Estimated by a model fitted to DFT

| Crystal | Theory | Work of separation (WoS) [J m-2] |
|---|---|---|
| I41/amd Sn(110) on Im-3m Li(110) | ML-estimated r2SCAN+rVV10 | 1.66 |
| Fd-3m YIr2(110) on Pm-3m Ba3SnO(110) | ML-estimated r2SCAN+rVV10 | 1.96 |
| Pnma LaYO3(100)/Pnma LaLuO3(100) | ML-estimated r2SCAN+rVV10 | 2.74 |
| P6_3/mcm Ta5N6(0001)/P6_3/mmc Dy(0001) | ML-estimated r2SCAN+rVV10 | 3.28 |